Estimated by a model fitted to DFT

ML-predicted r²SCAN predicts that silicon hopping between interstitial positions in Al$_{2}$O$_{3}$ (R$\bar{3}$c) (corundum, doubly negative) has a migration barrier of 2.18 eV.
surrogate HSE06 gives a pair made of lanthanum replacing zirconium and an interstitial lithium atom (La$_{Zr}$–Li$_{i}$) in ZrSiO$_{4}$ (I4$_{1}$/amd) a binding energy (positive if they attract) (between neutral defects) of 6.11 eV.
ML-estimated r²SCAN gives aluminum hopping between interstitial positions in ZrO$_{2}$ (P2$_{1}$/c) (monoclinic, triply positive) a migration barrier of 2.25 eV.
ML-HSE06 predicts that a pair made of vanadium replacing silicon and an interstitial vanadium atom in 4H-SiC (P6$_{3}$mc) has a binding energy (positive if they attract) (Fermi level at mid-gap) of 1.56 eV.
ML-estimated HSE06 gives Ag on Al's site next to interstitial Co in wurtzite AlN (P63mc) a binding energy (positive if they attract) (Ag_Al(0) + Co_i(+2) → Ag_Al–Co_i(+2)) of 1.56 eV.
surrogate HSE06 predicts that diffusion of the I$_{As}$-V$_{As}$ complex in GaAs (F$\bar{4}$3m) (zinc-blende, triply negative) has a migration barrier of 3.28 eV.
ML-HSE06 gives Nb on Hf's site next to Zr on Hf's site in monoclinic HfO2 (P21/c) (remark: shallow levels aren't counted) a transition level above valence band (+1/0) of 3.75 eV.
estimated HSE06 gives a pair made of an interstitial carbon atom and an interstitial chromium atom (C$_{i}$–Cr$_{i}$) in β-Ga$_{2}$O$_{3}$ a binding energy (positive if they attract) (Fermi level at the host's own trapped hole's level) of -2.21 eV.
surrogate HSE06 predicts that Ga on Si's site next to Hf on Si's site in Si2N2O (Cmc21) has a binding energy (positive if they attract) (Ga_Si(-1) + Hf_Si(0) → Ga_Si–Hf_Si(-1)) of 0.03 eV.
estimated HSE06 predicts that Pd on Si's site next to interstitial Li in diamond cubic Si (Fd-3m) (remark: shallow levels aren't counted) has a transition level above valence band (+1/0) of 0.49 eV.
ML-estimated HSE06 gives a pair made of phosphorus replacing beryllium and zinc replacing beryllium (PBe–ZnBe) in bromellite (BeO) (remark: shallow levels aren't counted) a transition level above valence band (+3/+1) of 3.16 eV.
ML-estimated HSE06 gives a pair made of carbon replacing oxygen and iron replacing indium (CO–FeIn) in bixbyite In$_{2}$O$_{3}$ (remark: shallow levels aren't counted) a transition level below conduction band (+5/+3) of 0.91 eV.
estimated r²SCAN predicts that arsenic hopping between interstitial positions in TiO$_{2}$ (I4$_{1}$/amd) (anatase, triply positive) has a migration barrier of 1.4 eV.
ML-HSE06 predicts that Ga on Ge's site next to Pt on Ge's site in diamond-cubic Ge (Fd-3m) has a binding energy (positive if they attract) (Fermi level at mid-gap) of 0.26 eV.
ML-predicted HSE06 predicts that a pair made of arsenic replacing tin and phosphorus replacing oxygen (AsSn–PO) in α-SnO (remark: shallow levels aren't counted) has a transition level above valence band (+1/0) of 0.03 eV.
surrogate HSE06 predicts that Li on Zn's site next to P on Zn's site in wurtzite ZnO (P63mc) (remark: shallow levels aren't counted) has a transition level above valence band (+2/0) of 2.19 eV.
estimated HSE06 gives a pair made of nitrogen replacing oxygen and zirconium replacing aluminum (NO–ZrAl) in rhombohedral perovskite LaAlO$_{3}$ a binding energy (positive if they attract) (between neutral defects) of 3.74 eV.
surrogate HSE06 predicts that a pair made of carbon replacing oxygen and lithium replacing zirconium (CO–LiZr) in HfZrO$_{4}$ (Pc) (an ordered alloy) (remark: shallow levels aren't counted) has a transition level below conduction band (-1/-3) of 1.66 eV.
ML-HSE06 gives Ga on As's site next to Ge on Al's site in zinc-blende AlAs (F-43m) (remark: shallow levels aren't counted) a transition level above valence band (0/-1) of 1 eV.
estimated HSE06 predicts that a pair made of boron replacing lanthanum and a native oxygen interstitial (B$_{La}$–O$_{i}$) in hexagonal La$_{2}$O$_{3}$ (P$\bar{3}$m1) (remark: shallow levels aren't counted) has a transition level above valence band (-2/-4) of 4.89 eV.
ML-HSE06 predicts that a pair made of carbon replacing tungsten and an interstitial cobalt atom (C$_{W}$–Co$_{i}$) in tungstenite (WS$_{2}$) (P6$_{3}$/mmc) has a binding energy (positive if they attract) (C_W(-2) + Co_i(+1) → C_W–Co_i(-1)) of 1.69 eV.
ML-r²SCAN gives cobalt hopping between interstitial positions in GaP (F$\bar{4}$3m) (zinc-blende, doubly positive) a migration barrier of 0.66 eV.
estimated HSE06 predicts that a pair made of molybdenum replacing gallium and a nitrogen vacancy (MoGa–VN) in wurtzite GaN has a binding energy (positive if they attract) (Fermi level at the valence band's top) of -1.99 eV.
ML-predicted HSE06 predicts that a pair made of cadmium replacing calcium and an interstitial cobalt atom (Cd$_{Ca}$–Co$_{i}$) in cubic CaF$_{2}$ (remark: shallow levels aren't counted) has a transition level above valence band (+1/0) of 6.88 eV.
ML-r²SCAN predicts that Al migration by the interstitial mechanism in C (Fd-3m) (diamond-cubic, charge -1) has a migration barrier of 3.6 eV.
ML-predicted r²SCAN gives tantalum hopping between interstitial positions in BAs (F$\bar{4}$3m) (zinc-blende, singly positive) a migration barrier of 1.96 eV.
ML-HSE06 gives a pair made of manganese replacing indium and tin replacing gallium (MnIn–SnGa) in InGaZnO$_{4}$ (P2/m) (an ordered alloy) (remark: shallow levels aren't counted) a transition level above valence band (+2/+1) of 0.57 eV.
ML-HSE06 gives a pair made of arsenic replacing indium and an interstitial carbon atom (As$_{In}$–C$_{i}$) in ZB InP (remark: shallow levels aren't counted) a transition level above valence band (+1/0) of 0.64 eV.